# Values estimated by a neural network (not calculations)

Within ML-r2SCAN+rVV10, monolayer Sb2Te3 on HfTe2 is found to have an unrelaxed work of adhesion of 0.25 J/m2. Within ML-r2SCAN+rVV10, the single-layer Bi2Te3/Cd(0001) interface is found to have an unrelaxed work of adhesion of 0.47 J/m2. Within ML-r2SCAN+rVV10, the single-layer phosphorene/Pt(110) interface is found to have an unrelaxed work of adhesion of 3.75 J/m2. Within ML-r2SCAN+rVV10, monolayer PtTe2 on ZrSiTe is found to have an unrelaxed work of adhesion of 0.29 J/m2. the single-layer antimonene/Ti(10-11) interface was studied in ML-r2SCAN+rVV10, where its unrelaxed work of adhesion equals 3.66 J/m2. Within ML-r2SCAN+rVV10, the single-layer MoSe2/Sc(10-10) interface is found to have an unrelaxed work of adhesion of 2.92 J/m2. Within ML-r2SCAN+rVV10, the single-layer MoTe2/Bi(0001) interface is found to have an unrelaxed work of adhesion of 0.30 J/m2. the single-layer MoSi2N4/Td-MoTe2 interface was studied in ML-r2SCAN+rVV10, where its unrelaxed work of adhesion equals 0.27 J/m2. the single-layer PtTe2/Hf(0001) interface was studied in ML-r2SCAN+rVV10, where its unrelaxed work of adhesion equals 2.05 J/m2. Within ML-r2SCAN+rVV10, the single-layer HfS2/Os(10-10) interface is found to have an unrelaxed work of adhesion of 1.88 J/m2. Within ML-r2SCAN+rVV10, the single-layer WSi2N4/Re(0001) interface is found to have an unrelaxed work of adhesion of 0.48 J/m2. the single-layer InSe/Ag(100) interface was studied in ML-r2SCAN+rVV10, where its unrelaxed work of adhesion equals 0.60 J/m2. Within ML-r2SCAN+rVV10, the single-layer α-In2Se3 (octahedral In down)/NbC(100) interface is found to have an unrelaxed work of adhesion of 0.87 J/m2. Within ML-r2SCAN+rVV10, monolayer SnSe2 on PtTe is found to have an unrelaxed work of adhesion of 0.31 J/m2. the single-layer InSe/Os(0001) interface was studied in ML-r2SCAN+rVV10, where its unrelaxed work of adhesion equals 2.15 J/m2. Within ML-r2SCAN+rVV10, monolayer GaS on Sn(100) is found to have an unrelaxed work of adhesion of 0.30 J/m2. the single-layer ZrNCl/In(001) interface was studied in ML-r2SCAN+rVV10, where its unrelaxed work of adhesion equals 0.29 J/m2. Within ML-r2SCAN+rVV10, the single-layer BiOCl/Au(110) interface is found to have an unrelaxed work of adhesion of 0.44 J/m2. the single-layer WSSe (Se side down)/CoSi2(110) interface was studied in ML-r2SCAN+rVV10, where its unrelaxed work of adhesion equals 0.45 J/m2. Within ML-r2SCAN+rVV10, the single-layer SnSe/As(0001) interface is found to have an unrelaxed work of adhesion of 0.37 J/m2. Within ML-r2SCAN+rVV10, the single-layer ZrNCl/MoSi2(110) interface is found to have an unrelaxed work of adhesion of 0.40 J/m2. Within ML-r2SCAN+rVV10, the single-layer ZrSe3/Mo(111) interface is found to have an unrelaxed work of adhesion of 3.75 J/m2. the single-layer MoSi2N4/Cd(0001) interface was studied in ML-r2SCAN+rVV10, where its unrelaxed work of adhesion equals 0.35 J/m2. the single-layer MoS2/Co(0001) interface was studied in ML-r2SCAN+rVV10, where its unrelaxed work of adhesion equals 1.32 J/m2. the single-layer WSe2/NiAl(110) interface was studied in ML-r2SCAN+rVV10, where its unrelaxed work of adhesion equals 0.57 J/m2. Within ML-r2SCAN+rVV10, the single-layer h-BN/Pd(100) interface is found to have an unrelaxed work of adhesion of 0.62 J/m2. the single-layer PtSe2/PtTe interface was studied in ML-r2SCAN+rVV10, where its unrelaxed work of adhesion equals 0.35 J/m2. Within ML-r2SCAN+rVV10, monolayer GeSe on Re(0001) is found to have an unrelaxed work of adhesion of 2.69 J/m2. the single-layer arsenene/TaN(110) interface was studied in ML-r2SCAN+rVV10, where its unrelaxed work of adhesion equals 3.05 J/m2. monolayer PbI2 on Ni(100) was studied in ML-r2SCAN+rVV10, where its unrelaxed work of adhesion equals 1.82 J/m2. the single-layer HfSe2/IrTe2 interface was studied in ML-r2SCAN+rVV10, where its unrelaxed work of adhesion equals 0.28 J/m2. the single-layer WS2/VN(100) interface was studied in ML-r2SCAN+rVV10, where its unrelaxed work of adhesion equals 0.57 J/m2.